Surrogate-model predictions

BAs in F-43m, Sb(i) [0], zinc-blende | ML-r2SCAN | diffusion barrier 1.66 eV
TiO2 in I41/amd, Mo migration by the interstitial mechanism, anatase, charge +4 | estimated HSE06 | diffusion barrier 1.57 eV
3C-SiC, B_C-K_i pair | ML-estimated HSE06 | binding energy for all-neutral constituents 2.44 eV
α-Al2O3, Cd-on-Al substitution next to a single P atom replacing O | ML-predicted HSE06 | neutral complex dissociation energy 2.66 eV
GaSb in F-43m, vacancy-mediated Zr diffusion, zinc-blende, on Ga's site, paired with a vacancy of Ga, charge -2 | surrogate HSE06 | migration barrier 1.98 eV
wurtzite GaN, La on Ga's site next to Y on Ga's site | ML-HSE06 | binding energy of the neutral pair -0.05 eV
beta-Ga2O3, Re replacing a Ga atom beside a Mo_Ga substitution | estimated HSE06 | binding energy (positive if they attract) (Mo_Ga(+2) + Re_Ga(+3) → Mo_Ga–Re_Ga(+5)) -1.85 eV
B4 ZnO, one Cr atom in an interstitial position with substitutional La on the Zn site as its nearest neighbour | ML-HSE06 (remark: shallow levels aren't counted) | transition level for +4/+3 relative to the VBM 0.14 eV
rhombohedral perovskite LaAlO3, Sc substituting for Al as a nearest neighbour of Ti on the Al sublattice | ML-estimated HSE06 | binding energy of the neutral pair 0.07 eV
fluorite CaF2, first-neighbour pair formed by one Y atom in place of a host Ca atom and C on the F sublattice | ML-estimated HSE06 (remark: shallow levels aren't counted) | ε(+1/0) measured down from the conduction band edge 4.95 eV
monoclinic ZrO2, Sn_Zr-C_i complex | ML-HSE06 | equilibrium binding energy at the host's own trapped hole's level 0.27 eV
BeO in P63mc, interstitial Sb diffusion, wurtzite, charge +5 | ML-HSE06 | rate-limiting migration barrier 4.11 eV